# ML estimates for possibly hypothetical materials

ML-r2SCAN run on Cr4Zn2CN (P-3m1, #164) finished: bulk modulus = 137 GPa
ML-r2SCAN run on La3BiS6 (C2, #5), temperature: 300 K finished: isotopically pure lattice thermal conductivity = 1.61 W/(m K)
ML-r²SCAN+rVV10 run on YBiCo2Se5 (Pm, #6) finished: estimated band gap = 0.34 eV
ML-HSE06 run on Rb2CrF8 (P-1, #2) finished: electronic permittivity = 2.43
ML-r2SCAN run on Hf5Mg4NbIr10 (P3m1, #156) finished: estimated band gap = 0.00 eV
ML-r2SCAN run on (101)-oriented ordered Co2Ge0.5Si0.5Al3 surface (C2, #5) finished: work function = 4.60 eV
ML-r2SCAN run on Na2ZnGeS4 (Pc) (remark: without LO-TO splitting) finished: highest zone-center phonon frequency = 393 cm-1
ML-r2SCAN run on SrIn2P2 (I4/mmm), (105) surface finished: adsorption energy of H2O by r2SCAN = -0.82 eV
ML-HSE06 run on Na3WF8 (C2/c), interstitial F (remark: further charges may be stable) finished: transition level above valence band (+1/0) = 0.81 eV
ML-r2SCAN run on TiVPb2C3 (C2/m, #12), Pb and V on each other's sites, charge: 0 finished: energy to exchange two nearby atoms = 3.99 eV
an ML model of a dielectric-dependent hybrid + SOC run on LaGaO3/AgTa0.5Nb0.5O3 on BiAl0.75Lu0.25O3(001) (remark: this method failed a lab check) finished: electron barrier from the first layer into the second = -2.29 eV
ML-r2SCAN run on film of crystalline WYC2 on a-ZrO2 (remark: a learned potential made the glass; this method failed a lab check) finished: effective work function = 3.80 eV